Machine-learning estimates, not calculations

Calculations on Fm-3m PbSe(100)/R-3c IrF3(10-11) with ML-estimated r2SCAN+rVV10 yield a separation work of 1.64 J/m2. Calculations on I41/a BaWO4(101)/R-3m KSmS2(0001) with ML-estimated r2SCAN+rVV10 yield a separation work of 0.69 J/m2. Calculations on P63/mmc Re(10-11)/P-3m1 HfS2(0001) with ML-estimated r2SCAN+rVV10 (remark: this method failed a lab check: work of separation) yield a separation work of 1.34 J/m2. Calculations on the Ce(001)/CuAl2-structured Mo2B(101) interface with ML-estimated r2SCAN+rVV10 (remark: this method has passed no lab check, and failed one on pairs that react) yield an ideal work of separation (W_sep) of 3.68 J/m2. Calculations on I4/mmm TiGa3(112) on I41/amd SrCu2O2(100) with ML-estimated r2SCAN+rVV10 (remark: this method failed a lab check: work of separation) yield a separation work of 1.75 J/m2. With ML-estimated r2SCAN+rVV10, we obtain for I4/m Hf5Te4(110)/Fm-3m CaO(100) (remark: this method failed a lab check: work of separation) a separation work of 0.57 J/m2. With ML-estimated r2SCAN+rVV10, we obtain for Pna21 BeSiN2(010)/R-3m MgCN2(01-12) a separation work of 0.92 J/m2. With ML-estimated r2SCAN+rVV10, we obtain for P63/mmc Co(10-10)/Fd-3m LaPt2(111) a separation work of 3.13 J/m2. With ML-estimated r2SCAN+rVV10, we obtain for Al(111) on Mo2N(100) (anti-anatase structure) (remark: this method has passed no lab check, and failed one on pairs that react) an ideal work of separation (W_sep) of 2.84 J/m2. With ML-estimated r2SCAN+rVV10, we obtain for Cmcm Ta3N5(001) on P-3m1 AgScSe2(0001) a separation work of 1.4 J/m2. Calculations on Cmcm Pd3Te2(010)/F-43m ZnS(110) with ML-estimated r2SCAN+rVV10 (remark: this method failed a lab check: work of separation) yield a separation work of 0.66 J/m2. Calculations on P4/mmm NbRu(101)/F-43m BP(100) with ML-estimated r2SCAN+rVV10 (remark: this method failed a lab check: work of separation) yield a separation work of 4.23 J/m2. With ML-estimated r2SCAN+rVV10, we obtain for Pbcn BiVO4(010)/Pnma NaMgF3(001) a separation work of 0.74 J/m2. Calculations on Pbam Pb3O4(100)/Pnma Ca3AsN(100) with ML-estimated r2SCAN+rVV10 yield a separation work of 1.53 J/m2. With ML-estimated r2SCAN+rVV10, we obtain for Cmcm FeAl6(001)/Pm-3n Nb3Te(111) a separation work of 3.85 J/m2. With ML-estimated r2SCAN+rVV10, we obtain for P6/mmm NbAu2(10-11)/I4/m Hf5Te4(110) a separation work of 1.82 J/m2.